| Formula | Functional | Remark | Unrelaxed work of separation [J/m²] |
|---|---|---|---|
| Al2O3/WSn interface | ML-r2SCAN | a learned potential made the glass | 0.37 |
| Al2O3/crystalline Os3Tc interface | ML-r2SCAN | a learned potential made the glass | 1.53 |